LiTi6 datasheet
ML-estimated work function (typ.): 4.28 electronvolts

Bear in mind that GaSiS has an ML-estimated work function of 5.25 eV.